# Values estimated by a neural network

ML-HSE06 run on rhombohedral BO3Sc (space group R-3c), Rh replacing Sc (remark: further charges may be stable) finished: (-/0) CTL above the VBM = 4.08 eV